At the ML-HSE06 with spin–orbit coupling level, the Al0.875Ga0.125As0.8125P0.1875/In0.5Al0.25Ga0.25P heterojunction, strained to InAs (001) (remark: this method failed a lab check) shows an electron barrier from the first layer into the second of 0.06 eV. According to ML-r2SCAN+rVV10 with HSE06 band edges, the In(101)/1L-WSe2 junction (remark: this method failed a lab check) has an electron barrier of 0.52 eV.